# Approximate values from a learned model (not simulated directly)

With ML-r²SCAN+rVV10 with HSE06 band edges, we obtain for Cu2CdSiS4 (010) [Pmn21] contacted by ZrPtGe (100) [Pnma] (remark: this method failed a lab check) a p-type Schottky barrier height of 1.44 eV. With ML-DFT-r2SCAN, we obtain for Cs16K7Pa8HO32 (space group P-31c) a r²SCAN bandgap excluding SOC of 2.87 eV.